Estimated by a model fitted to DFT

zinc-blende ZnS, Re interstitial migration, charge state +2 by ML-estimated r²SCAN -> migration barrier 1.08 eV
diamond-cubic C, O interstitial migration, charge state -2 by surrogate r²SCAN -> migration barrier 2.8 eV
rhombohedral YOF, Cr interstitial migration, charge state +1 by ML-r²SCAN -> migration barrier 1.48 eV
zinc-blende GaP, diffusion of P-site N via P vacancies, charge state +1 by ML-predicted r²SCAN -> migration barrier 2.73 eV
CdTe (space group F-43m), Ru migration by the interstitial mechanism, zinc-blende, charge +3 by ML-estimated r²SCAN -> migration barrier 0.86 eV
zinc-blende ZnTe, Ga interstitial migration, charge state +1 by ML-predicted r²SCAN -> migration barrier 0.98 eV
GaAs (space group F-43m), C migration by the interstitial mechanism, zinc-blende, charge -2 by ML-HSE06 -> migration barrier 1.1 eV
MoS2 (space group P63/mmc), vanadium migration by the interstitial mechanism, bulk 2H, charge +2 by estimated r²SCAN -> migration barrier 1.41 eV
wurtzite GaN, diffusion of Ga-site Cd via Ga vacancies, charge state -3 by ML-predicted r²SCAN -> migration barrier 2.2 eV
Sc2O3 (space group Ia-3), Ge migration by the interstitial mechanism, bixbyite, charge 0 by surrogate HSE06 -> migration barrier 1.16 eV
TaN (space group P-6m2), W migration by the vacancy mechanism, WC-type, on N's site, paired with a vacancy of N by ML-r²SCAN -> migration barrier 5 eV
zinc-blende GaSb, diffusion of Ga-site Ca via Ga vacancies, charge state +2 by estimated r²SCAN -> migration barrier 1.77 eV
tetragonal ZrO₂, Mg interstitial migration, charge state +2 by ML-predicted HSE06 -> migration barrier 2.09 eV
3C-SiC, Ta interstitial migration, charge state 0 by estimated HSE06 -> migration barrier 1.59 eV
InP (space group F-43m), C migration by the vacancy mechanism, zinc-blende, on P's site, paired with a vacancy of P, charge +2 by ML-r²SCAN -> migration barrier 2.09 eV
NiSi2 (space group Fm-3m), F migration by the vacancy mechanism, fluorite-type, on Ni's site, paired with a vacancy of Ni by ML-estimated r²SCAN -> migration barrier 2.56 eV
zinc-blende ZnSe, Hf interstitial migration, charge state 0 by ML-HSE06 -> migration barrier 1.2 eV
diamond-cubic Ge, Au interstitial migration, charge state -1 by ML-estimated r²SCAN -> migration barrier 0.55 eV
hexagonal La₂O₃, Au interstitial migration, charge state +3 by ML-r²SCAN -> migration barrier 1.41 eV
BeO (space group P63mc), Te migration by the interstitial mechanism, wurtzite, charge +6 by ML-estimated r²SCAN -> migration barrier 4.35 eV
θ-Al₂O₃, diffusion of Al-site Ba via Al vacancies, charge state -4 by ML-predicted HSE06 -> migration barrier 3.01 eV
GeO2 (space group P3121), P migration by the interstitial mechanism, α-quartz, charge +3 by ML-estimated r²SCAN -> migration barrier 1.53 eV
Ga2O3 (space group C2/m), Zn migration by the interstitial mechanism, β-phase, charge 0 by estimated r²SCAN -> migration barrier 0.46 eV
orthorhombic Si₂N₂O, Ta interstitial migration, charge state 0 by estimated HSE06 -> migration barrier 0.97 eV